{"formula": "47.8SnO2-41.1TiO2-11.1Ta2O5 glass (mol%)", "xc": "ML-r2SCAN+rVV10", "remark": "a learned potential made the glass", "ΔEf [eV atom⁻¹]": -2.61}
{"formula": "Cu3VS4(110) on Pt3GeO8(101) (I-42m)", "xc": "ML-r2SCAN+rVV10 with HSE06 band edges", "valence band offset of Cu3VS4 with respect to Pt3GeO8 [eV]": 0.90}
{"formula": "TiGeO4", "sg": "Cmmm, orthorhombic", "case": "Nb incorporated on the Ti sublattice", "xc": "ML-HSE06", "remark": "further charges may be stable", "E(0/+) - E_VBM [eV]": 2.75}
{"formula": "ZrTe3(001) on top of AgSbF6(100)", "xc": "ML-r2SCAN+rVV10", "remark": "this method failed a lab check", "work of separation W_sep [J m-2]": 0.33}
{"formula": "Pb(111)–BeAl2O4(100) interface", "xc": "ML-r2SCAN+rVV10", "remark": "this method failed a lab check", "work of separation W_sep [J m-2]": 0.90}
{"formula": "Cs2NaCoCl6", "sg": "Immm, orthorhombic", "case": "diffusion of interstitial Na, ion charge: 1, path: the easiest", "xc": "ML-r2SCAN+U+rVV10 on a learned potential's paths", "migration barrier [eV]": 0.42}
{"formula": "amorphous Si63N30C7 at 1.737 g/cm³", "xc": "ML-r2SCAN+rVV10", "remark": "a learned potential made the glass", "ΔEf [eV atom⁻¹]": -0.17}
{"formula": "Pbca ZnAs(010) on P63mc AlN(0001)A", "xc": "ML-r2SCAN+rVV10", "remark": "this method failed a lab check", "work of separation W_sep [J m-2]": 2.10}
{"formula": "LaAlN2", "sg": "P-1, triclinic", "case": "(010) face, from the bulk band edges", "xc": "ML-r2SCAN", "ionisation energy [eV]": 2.96}
{"formula": "InN/In0.1875Ga0.8125N on AlN(0001)", "xc": "ML-HSE06+SOC", "remark": "this method failed a lab check", "valence band offset of InN with respect to In0.1875Ga0.8125N [eV]": 0.61}
{"formula": "CsTeO2F3", "sg": "R3m, rhombohedral", "xc": "ML-r2SCAN", "heat of formation [eV atom⁻¹]": -1.99}
{"formula": "ordered ZrNiMo0.5W0.5N4", "sg": "Imma, orthorhombic", "case": "(011) face", "xc": "ML-r2SCAN", "surface energy γ [J m-2]": 1.30}